Predictions of a model fitted to DFT for materials that may not exist.

Na2LiLaBr6 in R3 / ML-r²SCAN+rVV10 / electron effective mass m* 38 m0
Pb3(PO4)Br3 in R3m / ML-r²SCAN+rVV10 / electron effective mass m* 0.9 m0
Sr4Nb2O9 in P-3c1 / ML-r2SCAN / electron effective mass m* 3 m0
CsNaLiSb in P4cc / ML-r²SCAN+rVV10 / electron effective mass m* 0.22 m0
Mn2As2O7 in C2/m / ML-r²SCAN+U / electron effective mass m* 0.4 m0
RbNpSiO5 in C2/c / ML-r2SCAN / electron effective mass m* 5 m0
Sr5ZrAg2As2Rh2S8 in C2 / ML-r2SCAN / electron effective mass m* 0.7 m0
ScSi3Ni4O14 in P-1 / ML-r²SCAN+U / electron effective mass m* 6 m0
YInSnBr6 in P312 / ML-r²SCAN+rVV10 / electron effective mass m* 1.6 m0
N2H9InP2O8 in Fdd2 / ML-r²SCAN+U / electron effective mass m* 0.5 m0
Cs2KAlF6 in Fm-3m / ML-r2SCAN / electron effective mass m* 0.5 m0
Rb3CdNi2F9 in P-3m1 / ML-r²SCAN+U / electron effective mass m* 1.4 m0
CaAgP in Pnma / ML-r2SCAN / electron effective mass m* 0.27 m0
AgAlTi2O6 in R-3 / ML-r²SCAN+rVV10 / electron effective mass m* 4 m0
Ga2S5 in Cc / ML-r²SCAN+rVV10 / electron effective mass m* 0.7 m0
BYF in C2/m / ML-r2SCAN / electron effective mass m* 1.3 m0
MgCd2Se2S in Cc / ML-r2SCAN / electron effective mass m* 0.18 m0
Sr7SnTa32O88 in P312 / ML-r2SCAN / electron effective mass m* 4 m0
Ba2Cd7F18 in P-1 / ML-r2SCAN / electron effective mass m* 0.5 m0
TaTeO5 in P1 / ML-r2SCAN / electron effective mass m* 1.1 m0
Cs6Tl3V3S8O4 in Cc / ML-r²SCAN+rVV10 / electron effective mass m* 9 m0
Ca3InPtRuO9 in C2/m / ML-r2SCAN / electron effective mass m* 4 m0
Fe3Mo2O9 in C2/m / ML-r²SCAN+U / electron effective mass m* 7 m0
zinc orthotitanate in P4322 / ML-r2SCAN / electron effective mass m* 2.1 m0
CaAg2HfO4 in Pbcm / ML-r2SCAN / electron effective mass m* 0.6 m0
(C4H6O6)(C4H4N2) in P1 / ML-r²SCAN+rVV10 / electron effective mass m* 4 m0
NiZn3W4O16 in Cmm2 / ML-r2SCAN / electron effective mass m* 2.0 m0
Ba(OH)2·3H2O in Pnma / ML-r²SCAN+rVV10 / electron effective mass m* 0.5 m0
Y3Tl4BiO12 in P21/c / ML-r²SCAN+rVV10 / electron effective mass m* 0.5 m0
Al72PoO71N24 in Cm / ML-r2SCAN / electron effective mass m* 0.6 m0
K5Cd5Br6Cl9 in P63/mcm / ML-r2SCAN / electron effective mass m* 0.5 m0
RaSrZrSnO6 in F-43m / ML-r2SCAN / electron effective mass m* 0.4 m0